Predictions of a model fitted to DFT for possibly hypothetical materials (not simulated directly).

ML-r2SCAN predicts that a dilute Ge impurity in fcc indium has an E_sol relative to the pure solute element of 0.75 eV.
ML-r2SCAN predicts that the (1 1 2) facet of YMg5Ag6 [P2/m, No. 10] has a vacuum work function of 3.79 eV.
ML-r2SCAN gives K2Pt2O3 [R-3m, No. 166] an effective mass of electrons of 3.2 m_e.
an ML model of a dielectric-dependent hybrid + SOC predicts that K0.5Na0.5SbO3/NaSbO3 on KTaO3(001) (remark: this method failed a lab check) has an E_c(NaSbO3) - E_c(K0.5Na0.5SbO3) of 0.67 eV.